Estimated by a model fitted to DFT

The nearest-neighbour pair of W substituting for B and a single C atom replacing N in bulk hexagonal BN was studied in surrogate HSE06, where its complex binding energy with E_F at the valence band's top equals 1.79 eV. Within ML-estimated HSE06, the Ag_Mo-H_i complex in molybdenite (MoS2) in P63/mmc is found to have a binding energy evaluated at mid-gap of 1.33 eV. Within ML-HSE06, the F_i defect immediately neighbouring the Ca_Si substitutional defect in α-quartz SiO2 is found to have a binding energy with pair and constituents neutral of 1.97 eV. Within surrogate HSE06, Mg on Zn's site next to interstitial Zn in zinc-blende ZnSe is found to have a E_B (neutral) of 0.22 eV. The first-neighbour pair formed by Zr occupying one In site and Se substituting for P in zinc-blende InP in F-43m was studied in estimated HSE06, where its charge-conserving binding energy for Se_P(+1) + Zr_In(+1) → Se_P–Zr_In(+2) equals -0.43 eV. Within ML-predicted HSE06, substitutional C on the Mg site next to an interstitial Be atom in MgO in Fm-3m is found to have a reaction energy gain for C_Mg(-2) + Be_i(0) → C_Mg–Be_i(-2) of 4.93 eV. The Co_i defect directly beside Te substituting for Si in 4H-SiC in P63mc was studied in ML-HSE06, where its binding energy (positive if they attract) (between neutral defects) equals 0.77 eV. Within ML-predicted HSE06, a single C atom replacing W immediately neighbouring substitutional Y on the W site in bulk 2H-WS2 is found to have a binding energy associated with C_W(-1) + Y_W(-2) → C_W–Y_W(-3) of 0.26 eV.